Surrogate-model predictions for real and hypothetical materials:

Calculations on crystalline MoNb on amorphous Al2O3 with ML-r2SCAN (remark: a learned potential made the glass) yield an unrelaxed Wad of 2.50 J m⁻².
With ML-r2SCAN, we obtain for Mg3Be on amorphous Al2O3 (remark: a learned potential made the glass) an unrelaxed Wad of 1.71 J m⁻².
With ML-r2SCAN, we obtain for V₃Tc deposited on a-Al₂O₃ (remark: a learned potential made the glass) an unrelaxed Wad of 2.78 J m⁻².
With ML-r2SCAN, we obtain for PdHf on amorphous HfSiO4 (remark: a learned potential made the glass) an unrelaxed Wad of 2.22 J m⁻².
With ML-r2SCAN, we obtain for Y deposited on a-Al₂O₃ (remark: a learned potential made the glass) an unrelaxed Wad of 4.11 J m⁻².
With ML-r2SCAN, we obtain for AuRu on amorphous ZrO2 (remark: a learned potential made the glass) an unrelaxed Wad of 0.64 J m⁻².
With ML-r2SCAN, we obtain for CrLu deposited on a-ZrO₂ (remark: a learned potential made the glass) an unrelaxed Wad of 4.28 J m⁻².
Calculations on crystalline WPbN₂ deposited on a-Al₂O₃ with ML-r2SCAN (remark: a learned potential made the glass) yield an unrelaxed Wad of 0.90 J m⁻².
With ML-r2SCAN, we obtain for crystalline W₃AlN₄ deposited on a-HfO₂ (remark: a learned potential made the glass) an unrelaxed Wad of 2.11 J m⁻².
With ML-r2SCAN, we obtain for crystalline Ni₃Ir deposited on a-HfO₂ (remark: a learned potential made the glass) an unrelaxed Wad of 1.59 J m⁻².
With ML-r2SCAN, we obtain for VMg on amorphous Al2O3 with 7 O/nm² between them (remark: a learned potential made the glass) an unrelaxed Wad of 2.38 J m⁻².
Calculations on PtV on amorphous HfO2 with 4.5 O/nm² between them with ML-r2SCAN (remark: a learned potential made the glass) yield an unrelaxed Wad of 3.31 J m⁻².
Calculations on crystalline Mo₃HfN₄ deposited on a-Al₂O₃ with ML-r2SCAN (remark: a learned potential made the glass) yield an unrelaxed Wad of 1.67 J m⁻².
Calculations on crystalline Ni₃ZrC₄ deposited on a-Al₂O₃ with ML-r2SCAN (remark: a learned potential made the glass) yield an unrelaxed Wad of 1.51 J m⁻².
Calculations on Cd3Hf on amorphous Al2O3 with 7 O/nm² between them with ML-r2SCAN (remark: a learned potential made the glass) yield an unrelaxed Wad of 3.06 J m⁻².
With ML-r2SCAN, we obtain for largely disordered CaSr deposited on a-Al₂O₃ (remark: a learned potential made the glass) an unrelaxed Wad of 3.07 J m⁻².
Calculations on crystalline V₃Hf deposited on a-HfO₂ with ML-r2SCAN (remark: a learned potential made the glass) yield an unrelaxed Wad of 3.97 J m⁻².
With ML-r2SCAN, we obtain for AlTc deposited on a-HfO₂ (remark: a learned potential made the glass) an unrelaxed Wad of 2.31 J m⁻².
Calculations on Y₃Sb deposited on a-HfO₂ with ML-r2SCAN (remark: a learned potential made the glass) yield an unrelaxed Wad of 3.31 J m⁻².
With ML-r2SCAN, we obtain for SnPt on amorphous Al2O3 with 7 O/nm² between them (remark: a learned potential made the glass) an unrelaxed Wad of 2.37 J m⁻².
Calculations on PdRu on amorphous HfSiO4 with 2 O/nm² between them with ML-r2SCAN (remark: a learned potential made the glass) yield an unrelaxed Wad of 1.09 J m⁻².
With ML-r2SCAN, we obtain for Pt₃Lu deposited on a-Al₂O₃, with 7 interfacial O atoms per nm² (remark: a learned potential made the glass) an unrelaxed Wad of 3.01 J m⁻².
Calculations on crystalline TcMo deposited on a-ZrO₂ with ML-r2SCAN (remark: a learned potential made the glass) yield an unrelaxed Wad of 2.72 J m⁻².
Calculations on RhY deposited on a-Al₂O₃, with 7 interfacial O atoms per nm² with ML-r2SCAN (remark: a learned potential made the glass) yield an unrelaxed Wad of 3.09 J m⁻².